Machine-learning estimates, not calculations

{"formula": "film of hexagonal Ti2GaC(0001) on CsCl-type ThTe(111)", "xc": "surrogate r²SCAN+rVV10", "interfacial work of separation [J/m^2]": 2.68}
{"formula": "R-3c Ti2O3(0001) on P6/mmm MgB2(10-11)", "xc": "surrogate r²SCAN+rVV10", "interfacial work of separation [J/m^2]": 2.23}
{"formula": "film of hexagonal Be(0001) on orthorhombic BaZnF4(110)", "xc": "surrogate r²SCAN+rVV10", "remark": "this method failed a lab check: work of separation", "interfacial work of separation [J/m^2]": 0.78}
{"formula": "film of cubic YIr2(110) on fcc Rh(110)", "xc": "surrogate r²SCAN+rVV10", "interfacial work of separation [J/m^2]": 5.25}
{"formula": "Im-3m Ir3Ge7(110) on Fm-3m YPo(100)", "xc": "surrogate r²SCAN+rVV10", "interfacial work of separation [J/m^2]": 1.74}
{"formula": "film of hexagonal LaCu2(10-11) on cubic Li2Te(111)", "xc": "surrogate r²SCAN+rVV10", "remark": "this method failed a lab check: work of separation", "interfacial work of separation [J/m^2]": 0.8}
{"formula": "film of orthorhombic V3B4(001) on tetragonal GeO2(100)", "xc": "surrogate r²SCAN+rVV10", "remark": "this method failed a lab check: work of separation", "interfacial work of separation [J/m^2]": 3.55}
{"formula": "Fm-3m Ir(100) on F-43m NbFeSb(110)", "xc": "surrogate r²SCAN+rVV10", "remark": "this method failed a lab check: work of separation", "interfacial work of separation [J/m^2]": 4.7}
{"formula": "film of orthorhombic PtGe(001) on orthorhombic Bi2GeO5(100)", "xc": "surrogate r²SCAN+rVV10", "remark": "this method failed a lab check: work of separation", "interfacial work of separation [J/m^2]": 1.27}
{"formula": "film of hexagonal FeSn(10-10) on tetragonal PdHg(110)", "xc": "surrogate r²SCAN+rVV10", "interfacial work of separation [J/m^2]": 2.06}
{"formula": "film of cubic Ca(110) on cubic TiIr3(100)", "xc": "surrogate r²SCAN+rVV10", "interfacial work of separation [J/m^2]": 3.09}
{"formula": "Cmcm Pd3S(001) on Pm-3n Cr3Si(110)", "xc": "surrogate r²SCAN+rVV10", "interfacial work of separation [J/m^2]": 4.4}
{"formula": "Fm-3m Rh(111) on R-3m NaHoS2(10-14)", "xc": "surrogate r²SCAN+rVV10", "remark": "this method failed a lab check: work of separation", "interfacial work of separation [J/m^2]": 1.55}
{"formula": "Fm-3m HfC(100) on C2/m NbAs2(20-1)", "xc": "surrogate r²SCAN+rVV10", "interfacial work of separation [J/m^2]": 1.81}
{"formula": "film of tetragonal AgTaF6(001) on rock-salt NaI(100)", "xc": "surrogate r²SCAN+rVV10", "interfacial work of separation [J/m^2]": 0.55}
{"formula": "film of orthorhombic Cr3C2(001) on rhombohedral MoS2(0001)", "xc": "surrogate r²SCAN+rVV10", "remark": "this method failed a lab check: work of separation", "interfacial work of separation [J/m^2]": 1.73}
{"formula": "film of fcc Cu(110) on cubic MgAg(100)", "xc": "surrogate r²SCAN+rVV10", "interfacial work of separation [J/m^2]": 2.47}
{"formula": "film of rutile IrO2(110) on L12 CuAu3(100)", "xc": "surrogate r²SCAN+rVV10", "interfacial work of separation [J/m^2]": 2.17}
{"formula": "Pnma CoB(110) on P-3m1 ZrS2(0001)", "xc": "surrogate r²SCAN+rVV10", "remark": "this method failed a lab check: work of separation", "interfacial work of separation [J/m^2]": 1.1}
{"formula": "C2/m Ga2O3(100) on P63/mmc YCuO2(11-20)", "xc": "surrogate r²SCAN+rVV10", "interfacial work of separation [J/m^2]": 1.04}
{"formula": "film of fcc Ag(100) on rhombohedral SmSI(0001)", "xc": "surrogate r²SCAN+rVV10", "remark": "this method failed a lab check: work of separation", "interfacial work of separation [J/m^2]": 0.43}
{"formula": "film of L12 Ni3Si(110) on monoclinic TaSb2(10-1)", "xc": "surrogate r²SCAN+rVV10", "interfacial work of separation [J/m^2]": 2.55}
{"formula": "P63/mmc Hf2S(0001) on R-3m Bi2Te3(0001)", "xc": "surrogate r²SCAN+rVV10", "remark": "this method failed a lab check: work of separation", "interfacial work of separation [J/m^2]": 1.85}
{"formula": "Fm-3m Ir(111) on R-3 CaSnO3(0001)", "xc": "surrogate r²SCAN+rVV10", "remark": "this method failed a lab check: work of separation", "interfacial work of separation [J/m^2]": 0.74}